Estimated by a model fitted to DFT

estimated r2SCAN+rVV10 run on film of cubic TlBr(100) on trigonal SrMg2Sb2(0001) finished: W_sep = 0.41 J/m2
estimated r2SCAN+rVV10 run on film of cubic TaN(100) on bcc Cr(110) finished: W_sep = 3.01 J/m2
estimated r2SCAN+rVV10 run on film of B2 HoMg(100) on orthorhombic Ir3Si4(100) finished: W_sep = 3.87 J/m2
estimated r2SCAN+rVV10 run on Fm-3m TbTe(100) on Pm-3m TmTl(111) finished: W_sep = 1.27 J/m2
estimated r2SCAN+rVV10 run on film of FeB-type ZrGe(010) on orthorhombic Y4C5(110) finished: W_sep = 2.17 J/m2
estimated r2SCAN+rVV10 run on P42/mnm IrO2(110) on Pm-3m YAg(111) finished: W_sep = 4.31 J/m2
estimated r2SCAN+rVV10 run on Fm-3m PbTe(100) on Pbcn BiVO4(010) finished: W_sep = 0.38 J/m2
estimated r2SCAN+rVV10 run on Ru(0001)/SrVO3(110) interface (remark: this method has passed no lab check, and failed one on pairs that react) finished: W_sep = 1.57 J/m2
estimated r2SCAN+rVV10 run on film of TaN(10-10) [P-6m2] on cubic ZrRu(100) finished: W_sep = 3.91 J/m2
estimated r2SCAN+rVV10 run on film of ZrSi2-type HfGe2(001) on CdSb-type ZnAs(010) (remark: this method failed a lab check: work of separation) finished: W_sep = 1.33 J/m2
estimated r2SCAN+rVV10 run on film of B2 HoRh(110) on fcc Au(111) finished: W_sep = 2.79 J/m2
estimated r2SCAN+rVV10 run on I4/mmm MoSi2(001) on P41212 Ti5Si4(001) finished: W_sep = 3.57 J/m2
estimated r2SCAN+rVV10 run on film of L21 Co2FeAl(100) on tetragonal TaAs(001) finished: W_sep = 4.82 J/m2
estimated r2SCAN+rVV10 run on film of tetragonal Mo5Ge3(101) on rhombohedral Ti2O3(01-12) finished: W_sep = 2.31 J/m2
estimated r2SCAN+rVV10 run on film of cubic SrS(100) on orthorhombic Na2PtO2(010) finished: W_sep = 0.67 J/m2
estimated r2SCAN+rVV10 run on film of cubic TiCoSb(110) on monoclinic Lu2WO6(001) finished: W_sep = 1.8 J/m2
estimated r2SCAN+rVV10 run on film of cubic ScSe(100) on hexagonal Ti(0001) finished: W_sep = 2.27 J/m2
estimated r2SCAN+rVV10 run on film of hexagonal MgB2(0001) on corundum-type Mg4Nb2O9(0001) (remark: this method failed a lab check: work of separation) finished: W_sep = 0.68 J/m2
estimated r2SCAN+rVV10 run on Pm-3m Cu3Au(110) on Ibam Ba2ZnSb2(011) (remark: this method failed a lab check: work of separation) finished: W_sep = 1.76 J/m2
estimated r2SCAN+rVV10 run on film of hexagonal Hf(10-10) on half-Heusler YPtSb(100) (remark: this method failed a lab check: work of separation) finished: W_sep = 2.58 J/m2
estimated r2SCAN+rVV10 run on Pnma ZrGe(010) on P4/nmm InBi(102) finished: W_sep = 1.31 J/m2
estimated r2SCAN+rVV10 run on film of orthorhombic IrGe(011) on rhombohedral ZnSnF6(01-12) (remark: this method failed a lab check: work of separation) finished: W_sep = 0.53 J/m2
estimated r2SCAN+rVV10 run on P-421m BaS3(001) on I222 Ag2BaSnS4(001) finished: W_sep = 0.66 J/m2
estimated r2SCAN+rVV10 run on Cu(001) on TiSi2(010) (C54 structure) (remark: this method has passed no lab check, and failed one on pairs that react) finished: W_sep = 3.31 J/m2